formula; symmetry; system; theory; percentage contribution of four-phonon processes to the scattering of heat-carrying phonons
Ca2MgSnGeSe6; #70; evaluated at temperature T = 300 K; ML-r2SCAN+rVV10; 12.3
Na3SiGe2N3O3; #29; evaluated at temperature T = 300 K; ML-r²SCAN; 8.6
ordered Ga0.75Al0.25Sb; #215; evaluated at temperature T = 300 K; ML-r2SCAN+rVV10; 20.2
Sr3Te2O9; #15; evaluated at temperature T = 300 K; ML-r²SCAN; 20.3
BaSr2Ti3O9; #2; evaluated at temperature T = 300 K; ML-r²SCAN; 9.3
SnGe2Si; I-42d; at 300 K; ML-r²SCAN; 8.8
YScNi2Bi2; #8; evaluated at temperature T = 300 K; ML-r²SCAN; 4.33
Rb4BeSi3S9; #1; evaluated at temperature T = 300 K; ML-r2SCAN+rVV10; 17.5
Ba3Ag2Se4; #1; evaluated at temperature T = 300 K; ML-r2SCAN+rVV10; 14.2
HfOSe; P213; at 300 K; ML-r²SCAN; 3.83
OsSb2 (osmium diantimonide); #58; evaluated at temperature T = 300 K; ML-r²SCAN; 6.1
Si3Ga2; #62; evaluated at temperature T = 300 K; ML-r²SCAN; 7.8